Estimated by a model fitted to DFT

SrP(10-10) deposited on LaSeF(10-10) by ML-estimated r²SCAN+rVV10 → ideal work of separation (W_sep) 0.92 J m⁻²
TbHg(111) deposited on Mo(110) by ML-estimated r²SCAN+rVV10 → ideal work of separation (W_sep) 3.19 J m⁻²
I4/m Hf5Te4(110) on C2/m HgCdO2(100) by ML-estimated r²SCAN+rVV10 (remark: this method failed a lab check: work of separation) → ideal work of separation (W_sep) 1.66 J m⁻²
Na2Se(110) deposited on Li3NbO4(110) by ML-estimated r²SCAN+rVV10 → ideal work of separation (W_sep) 0.77 J m⁻²
NbSe2(0001) deposited on CdAs2(100) by ML-estimated r²SCAN+rVV10 (remark: this method failed a lab check: work of separation) → ideal work of separation (W_sep) 0.68 J m⁻²
Zr2Si(101) deposited on Ir(100) by ML-estimated r²SCAN+rVV10 → ideal work of separation (W_sep) 5.58 J m⁻²
Nb2AlC(0001) deposited on Ir2Si(001) by ML-estimated r²SCAN+rVV10 → ideal work of separation (W_sep) 5.58 J m⁻²
Pm-3m TbHg(110) on Fddd RuAl2(101) by ML-estimated r²SCAN+rVV10 (remark: this method failed a lab check: work of separation) → ideal work of separation (W_sep) 2.47 J m⁻²